Learned estimates of DFT results for possibly hypothetical materials (not simulated directly)

Calculations on As₂InNaSe₆ (P3̄1c, trigonal) with ML-r2SCAN+rVV10 yield a predicted band gap of 1.3 eV.

Calculations on HfAgSn₂ intermetallic (C2, monoclinic) with ML-r²SCAN yield a predicted band gap of 0.0 eV.

Calculations on B₄C₂CaTh (R3̄m, rhombohedral) with ML-GGA-PBEsol yield a predicted band gap of 0.0 eV.

Calculations on the sodium zinc oxide Na₂ZnO₂ (P2₁/c, monoclinic) with ML-r2SCAN+rVV10 yield a predicted band gap of 2.0 eV.